Estimated by a model fitted to DFT

With ML-estimated HSE06, we obtain for the F_As-V_As pair in zinc-blende GaAs (space group F-43m) (remark: shallow levels aren't counted) a location of ε(+1/0) above the valence band edge of 0.88 eV.
With ML-estimated HSE06, we obtain for a complex of gallium substituting for strontium and antimony on the strontium site in tetragonal SrTiO3 (remark: shallow levels aren't counted) a transition level above valence band (+2/0) of 3.14 eV.
With estimated HSE06, we obtain for Be on the Si site paired with Mo in place of one Zr atom in zircon (ZrSiO4) (remark: shallow levels aren't counted) a thermodynamic +2/+1 level above the valence band of 0.62 eV.
With ML-predicted r2SCAN, we obtain for Si_Zn bound to a nearest-neighbour Zn vacancy carrying total charge 0 in ZnS (space group F-43m) (zinc-blende) a diffusion barrier of 2.21 eV.
Calculations on substitutional Hf on the Ga site and one Mo atom in place of a host Ga atom side by side in wurtzite GaN (space group P63mc) with ML-HSE06 yield a charge-conserving binding energy for Hf_Ga(+1) + Mo_Ga(0) → Hf_Ga–Mo_Ga(+1) of 0.25 eV.
Calculations on Hf on Zr's site next to Si on O's site in m-ZrO2 with ML-predicted HSE06 (remark: shallow levels aren't counted) yield a +6/+4 charge-state transition energy above the VBM of 2.37 eV.
Calculations on substitutional As on the Zr sublattice diffusing with a Zr vacancy in rock-salt ZrN with ML-estimated r2SCAN yield a long-range migration barrier of 3.04 eV.
With ML-predicted r2SCAN, we obtain for Cl on F moving with a neighbouring V_F carrying total charge -1 in fluorite CaF2 an energy barrier for diffusion (excluding formation) of 2.85 eV.
Calculations on interstitial H diffusion in ZnO (space group P63mc) (wurtzite, charge -1) with ML-predicted r2SCAN yield a rate-limiting migration barrier of 1.05 eV.
Calculations on the 0 state of Re(C) diffusing via V(C) in SiC (4H) with surrogate r2SCAN yield a rate-limiting migration barrier of 4.18 eV.
Calculations on substitutional F on the C sublattice diffusing with a C vacancy with charge -1 in C (space group Fd-3m) (diamond-cubic) with ML-predicted HSE06 yield a migration barrier of 5.62 eV.
With ML-predicted r2SCAN, we obtain for beryllium migration by the interstitial mechanism in YF3 (space group Pnma) (orthorhombic, charge +2) a hopping barrier for long-range diffusion of 0.86 eV.
With ML-r2SCAN, we obtain for Br atom at an interstitial site with charge -1 in Cu2O (cuprite) a kinetic barrier to long-range diffusion of 0.28 eV.
With ML-HSE06, we obtain for the 1NN complex of one S atom in place of a host O atom with the Ba_Si substitutional defect in alpha-quartz SiO2 (space group P3221) a binding energy (positive if they attract) (Fermi level at the valence band's top) of 4.4 eV.
With ML-HSE06, we obtain for one Cu atom in place of a host Ge atom and the Y-on-Ge substitution side by side in rutile GeO2 (space group P42/mnm) (remark: shallow levels aren't counted) a ε(-2/-3) above the valence band maximum of 2.14 eV.
With ML-estimated HSE06, we obtain for a Lu atom occupying a Hf site paired with an extra, interstitial Hf atom in monoclinic HfO2 a binding energy (positive if they attract) (between neutral defects) of 4.92 eV.
With estimated HSE06, we obtain for a single F interstitial and Cl at an interstitial site side by side in monoclinic Ga2O3 (remark: shallow levels aren't counted) a -1/-2 level relative to the VBM of 3.89 eV.
With ML-predicted HSE06, we obtain for the nearest-neighbour configuration of the Li_Al substitutional defect and Fe on the Al sublattice in α-Al2O3 (space group R-3c) a binding energy evaluated at the conduction band's bottom of -1.39 eV.
With ML-predicted HSE06, we obtain for a nearest-neighbor pair of a cobalt interstitial and zinc on the zirconium site in HfZrO4 (space group Pc) (an ordered alloy) (remark: shallow levels aren't counted) a thermodynamic -2/-3 level above the valence band of 5.15 eV.
Calculations on the Be_Hf-P_Si pair in HfSiO4 (space group I41/amd) with ML-HSE06 (remark: shallow levels aren't counted) yield a thermodynamic charge transition level (0/-1) from the valence band of 1.01 eV.
Calculations on the -3 state of Ti-site Sb with an adjacent Ti vacancy in anatase TiO2 with ML-predicted r2SCAN yield a migration barrier of 2.6 eV.
With surrogate HSE06, we obtain for a S atom occupying a N site paired with Sn at a Si site in β-Si3N4 a Fermi-level-dependent binding energy at the conduction band's bottom of -0.05 eV.
Calculations on a vacant N site next to a H interstitial in orthorhombic Si2N2O with estimated HSE06 yield a pair binding energy for a Fermi level at mid-gap of 3.18 eV.
Calculations on Sb in interstitial configuration with charge +1 in wurtzite BeO with estimated HSE06 yield a long-range migration barrier of 1.34 eV.
With ML-predicted HSE06, we obtain for Bi migration by the interstitial mechanism in AlN (space group P63mc) (wurtzite, charge +1) a migration energy of 1.17 eV.
With surrogate HSE06, we obtain for Ba substituting for Sn next to interstitial Cu in rutile SnO2 (remark: shallow levels aren't counted) a transition level above valence band (+2/+1) of 0.2 eV.
With ML-r2SCAN, we obtain for vacancy-mediated Sn diffusion in ZnTe (space group F-43m) (zinc-blende, on Zn's site, paired with a vacancy of Zn, charge -2) a migration barrier of 1.57 eV.
With ML-estimated HSE06, we obtain for a complex of Li on the Zn site and Y in place of one Ga atom in crystalline InGaZnO4, with Ga and Zn ordered in rows a binding energy at E_F = the valence band's top of 0.23 eV.
Calculations on a single O vacancy paired with substitutional Cl on the O site at nearest-neighbour distance in hexagonal La2O3 with surrogate HSE06 (remark: shallow levels aren't counted) yield a transition level above valence band (+3/+2) of 3.77 eV.
Calculations on N on Ge's site next to vanadium (V, which isn't a vacancy) on Ge's site in diamond-cubic Ge (space group Fd-3m) with estimated HSE06 yield a binding energy (energy released on pairing) for Fermi level in the middle of the gap of 1.53 eV.
Calculations on an extra F atom between lattice sites adjacent to the Sr_Ga substitutional defect in zinc-blende GaP with ML-HSE06 yield a neutral binding energy of 1.3 eV.
With ML-predicted HSE06, we obtain for a Na atom at an interstitial site beside As replacing an O atom in cubic In2O3 a charge-conserving binding energy for As_O(+1) + Na_i(+1) → As_O–Na_i(+2) of -0.03 eV.